# Predictions of a model fitted to DFT for materials that may not exist

We ran ML-r2SCAN+rVV10 on KCl (100) on a cubic La (100) substrate (remark: this method failed a lab check) and found that its work of separation is 0.45 J/m². We ran ML-HSE on NaSn2N3 (Cmc21) and found that its formation energy is 0.10 eV/atom. We ran ML-r2SCAN+rVV10 with HSE06 band edges on a PaN (110) contact to Gd$_{2}$Sn$_{2}$O$_{7}$ (110) (remark: this method failed a lab check; 4f levels left out) and found that its electron barrier is 0.74 eV. We ran ML-r²SCAN on Rb3Ac3AlVCO14 (P-3m1) (at 300 K) and found that its isotopically pure lattice thermal conductivity is 1.58 W/(m K). We ran ML-r²SCAN on AsC$_{2}$Hf$_{4}$Sb(30$\bar{3}$1) (P$\bar{6}$m2, #187) and found that its work function is 3.90 eV. We ran ML-r2SCAN+rVV10 on BKTe$_{3}$ (Cc, #9) and found that its electron effective mass is 0.90 m_e. When CeLaPdRh (Amm2, #38) is calculated with ML-r²SCAN, the formation energy is -0.78 eV/atom. When Mg$_\text{Ga}$ in zinc gallium telluride (ZnGa$_{2}$Te$_{4}$) (I$\bar{4}$, #82) is calculated with ML-HSE (remark: further charges may be stable), the transition level above valence band (0/-1) is 0.04 eV.